Output of a DFT surrogate for known or invented materials (not simulated directly).

1. Ca3In2As4 in Pnnm, #58, As–Ca antisite pair, charge: 0: ML-r2SCAN formation energy of a close antisite pair 3.63 eV
2. W2PSe2 in bilayer form: ML-r2SCAN+rVV10 (remark: this method failed a lab check) interfacial work of separation 0.369 J m⁻²
3. ZnSn2S5 in Cmcm, #63, (110) face: ML-r2SCAN ionization energy 6.31 eV
4. ZrMn3Nb11Si6 in P1, #1: ML-r2SCAN predicted band gap 0.00 eV
5. YScO3/CaZrxGe1−xO3 (x = 0.5), coherently strained to (001)-oriented K0.5Na0.5TaO3: an ML model of a dielectric-dependent hybrid with spin–orbit coupling (remark: this method failed a lab check) VBO (YScO3 relative to CaZr0.5Ge0.5O3) 0.57 eV
6. Cd(10-10) contact to ML TiS3: ML-r2SCAN+rVV10 unrelaxed W_sep 0.48 J m⁻²
7. ScTaC in P3m1, #156, (0001) face: ML-r2SCAN+rVV10 work function Φ 4.30 eV
8. Cd6In4Ga2S15 in C2, #5, at 300 K: ML-r2SCAN+rVV10 lattice thermal conductivity κ_pure of isotopically pure material 3.3 W/(m·K)